Calculated results with some random noise added

Crystal  Space group  Case  Functional  Remark  Result
HfZrO4  #7  Sr–C defect pair (Sr_Hf–C_O), an ordered alloy  approximate HSE06  -  (4-/3-) CTL above the VBM 3.88 eV
baddeleyite-type HfO2  -  Si–Ca defect pair (Si_Hf–Ca_Hf)  approximate HSE06  some electrons of Ca_Hf–Si_Hf(-3) may be the host's own  binding energy for Ca_Hf^{2-} + Si_Hf^{-} → (Ca_Hf-Si_Hf)^{3-} (isolated defects minus complex) -0.03 eV
beta-Ga2O3  #12  Si–N defect pair (Si_Ga–N_O)  approximate HSE06  N_O–Si_Ga(+5) is lower with its parts further apart; N_O–Si_Ga(+5) has rearranged away from the named sites; the host may rearrange around N_O–Si_Ga(+5); N_O–Si_Ga(+5) may not be converged  binding energy for N_O^{4+} + Si_Ga^{+} → (N_O-Si_Ga)^{5+} (isolated defects minus complex) -1.65 eV
4H-SiC  #186  Ge–B defect pair (Ge_Si–B_C)  approximate HSE06  -  binding energy for B_C^{-} + Ge_Si^{0} → (B_C-Ge_Si)^{-} (isolated defects minus complex) -0.28 eV